Estimates, from a fitted model

# ML-estimated static dielectric constant; ML-estimated characteristic Debye temperature [K]; ML-estimated formation enthalpy [eV/atom]
FeGa$_{1.8}$Sc$_{0.2}$O$_4$, 13.0 534 -2.17
SrICl, 8.8 182 -2.44
PrNi$_4$Rh$_3$O$_{10}$, 13.0 439 -1.47
Cu3BAsO3 (P63/mmc), 9.4 304 -1.13
Li$_2$TlI$_3$O$_9$, 10.1 235 -0.88
ZnZrS$_3$, 22.3 289 -1.46
Eu2CoCuO6, 21.3 388 -2.26
NaFe2Cl7, 6.4 200 -1.25